Surrogate-model predictions (not calculations).

Within ML-DFT-r2SCAN, a neutral Fe vacancy (VFe) in cubic FeZn2Ge (Fm-3m) (in the iron-rich limit) is found to have an E_form of -0.2 eV. Within ML-DFT-r2SCAN, a neutral N vacancy (VN) in orthorhombic ordered Ga0.5In0.5N (Pmc21) (in the nitrogen-rich limit) is found to have an E_form of 1.4 eV.